formula; space group; case; theory; remark; result
Cu2GeMgTe4; No. 121; Al atom occupying a Cu lattice site (Al_Cu); ML-HSE06 hybrid DFT; further charges may be stable; (0/1+) level relative to the valence band maximum 0.78 eV
β-Al0.75In0.5Ga0.75O3/β-(AlxGa1−x)2O3 (x = 0.375) heterostructure, (−201) orientation, at the in-plane lattice constant of β-Ga2O3; -; -; an ML model of a dielectric-dependent hybrid + spin-orbit coupling; this method failed a lab check; conduction band offset E_c(β-Al0.75Ga1.25O3) − E_c(β-Al0.75In0.5Ga0.75O3) 0.38 eV
SrS(100) [Fm-3m]/MgGeF6(01-12) [R-3] stack; -; -; ML-r2SCAN+rVV10 with HSE06 band edges; -; valence band offset E_v(SrS) − E_v(MgGeF6) 6.48 eV
P63/mmc Co(10-11) on Pm-3m HoTl(111); -; -; ML-r2SCAN+rVV10; this method failed a lab check; work of separation W_sep 2.98 J/m^2
S5Sc3Tl; No. 11; -; ML-r2SCAN meta-GGA; -; predicted band gap 1.69 eV
Ba0.5Pb0.5HfO3/SrZr0.75Ti0.25O3 on LaInO3(001); -; -; an ML model of a dielectric-dependent hybrid + spin-orbit coupling; this method failed a lab check; conduction band offset E_c(SrZr0.75Ti0.25O3) − E_c(Ba0.5Pb0.5HfO3) -0.36 eV
Hf5TiZn6; No. 65; -; ML-r2SCAN meta-GGA; -; ħω_p 1.99 eV
AlxGa1−xN (x = 0.1875)/In0.1875Al0.625Ga0.1875N heterostructure, (0001) orientation, at the in-plane lattice constant of GaN; -; -; ML-HSE06 + spin-orbit coupling; this method failed a lab check; conduction band offset E_c(In0.1875Al0.625Ga0.1875N) − E_c(Al0.1875Ga0.8125N) -0.06 eV
amorphous tin-tellurium-sulfur (13 at.% Sn, 82 at.% Te and 5 at.% S); -; -; ML-r2SCAN meta-GGA; a learned potential made the glass; static relative permittivity 41.8
Er2Ga3KSe5; No. 63; -; ML-r2SCAN+rVV10; -; B_0 42.2 GPa
single-layer ZrNCl/As(0001); -; -; ML-r2SCAN+rVV10 with HSE06 band edges; this method failed a lab check; E_c − E_F at the interface 0.25 eV
AuSn4(001) [Ccce]/BeAl2O4(101) [Pnma] contact, lattice match 2; -; -; ML-r2SCAN+rVV10 with HSE06 band edges; this method failed a lab check; E_c − E_F at the interface 4.29 eV
germanium disulfide (GeS2); No. 122; P atom occupying a S lattice site (P_S); ML-r2SCAN with HSE06 band edges; further charges may be stable; (1-/0) level relative to the valence band maximum 1.91 eV
single-layer α-In2Se3 (octahedral In down)/Ir(111); -; -; ML-r2SCAN+rVV10 with HSE06 band edges; this method failed a lab check; E_c − E_F at the interface -0.28 eV
LaGaTiO5; P-421m; -; ML-r2SCAN meta-GGA; -; high-frequency dielectric constant 4.42
Na(110)/ZrO2(110) (polar orthorhombic hafnia type) interface; -; -; ML-r2SCAN+rVV10 with HSE06 band edges; -; E_c − E_F at the interface 1.05 eV